A fitted model's guesses for materials that may not exist (not first-principles results).

GeCr2Te4 (I4/mmm), (114) surface
functional: ML-r2SCAN
workfunction: 4.81 eV

(11-2) RbBe2B3O7 surface (No. 15), from the bulk band edges
functional: ML-r2SCAN
VBM depth below vacuum: 7.10 eV

Ca2CoF7 (Pnma)
functional: ML-HSE06
predicted band-gap energy: 4.25 eV

Ca2Hf3O8 (No. 12)
functional: ML-r2SCAN
r2SCAN high-frequency relative permittivity: 3.61

Sb4(P2Se6)3 (No. 14)
functional: ML-r²SCAN+rVV10
remark: without LO-TO splitting
highest Γ-point phonon frequency: 481 1/cm

Hf5Sc7Ir2Pd6Rh4 (No. 2)
functional: ML-r2SCAN
formation energy from the elements: -0.92 eV per atom

Si0.59375Ge0.28125Sn0.125/Ge0.875Si0.125 heterostructure, strained to Ge (110)
functional: ML-HSE06 + spin-orbit coupling
remark: this method failed a lab check
barrier height for electrons going from Si0.59375Ge0.28125Sn0.125 to Si0.125Ge0.875: 0.16 eV

Zn3Pt8Pd (No. 65)
functional: ML-r2SCAN
intraband plasma frequency: 4.94 eV

TaPO4 (P-1)
functional: ML-r2SCAN
electron band mass: 1.82 mₑ

TlMgF5 (C2/c)
functional: ML-r2SCAN
remark: without LO-TO splitting
highest Γ-point phonon frequency: 564 1/cm

P42/mnm RuO2(101) on Pm-3m PbTiO3(110)
functional: ML-r²SCAN+rVV10
remark: this method failed a lab check
work of interfacial separation: 1.63 J/m2

Hg3In2O6 (No. 139)
functional: ML-r²SCAN+rVV10, quasi-harmonic to first order
r2SCAN-calculated average linear thermal expansivity at room temperature: 7.9 ppm/°C

SrTaGe (No. 129)
functional: ML-r2SCAN
shear modulus μ: 33.5 GPa

NbPd5Co4 (No. 123)
functional: ML-r2SCAN
K_0: 190 GPa

YZr7O16 (No. 225)
functional: ML-r²SCAN0
predicted band-gap energy: 0.20 eV

SrVO3/InAs(001) contact
functional: ML-r²SCAN with HSE06 band edges
remark: this method failed a lab check
n-type barrier height: -0.43 eV